Calculated results with some random noise added

diamond cubic Si (space group Fd-3m), tellurium atom occupying a silicon site next to a vacant silicon site
functional: approximate HSE06
remark: the host may rearrange around v_Si(-2)
binding energy (positive if they attract) (Te_Si(0) + v_Si(-2) → Te_Si–v_Si(-2)): 2.81 eV

hafnon, HfSiO4, Y substituting for Hf next to La on the Hf sublattice
functional: approximate HSE06
binding energy (positive if they attract) (La_Hf(-1) + Y_Hf(-1) → La_Hf–Y_Hf(-2)): -0.12 eV

wurtzite GaN, nearest-neighbor pair of As on the N site and Al at a Ga site
functional: approximate HSE06
pair binding energy at total charge +2: -0.54 eV

hexagonal La2O3 (space group P-3m1), Hf on La's site next to Si on La's site
functional: approximate HSE06
remark: the host may rearrange around Hf_La–Si_La(0)
reaction energy gain for Hf_La(+1) + Si_La(-1) → Hf_La–Si_La(0): 0.78 eV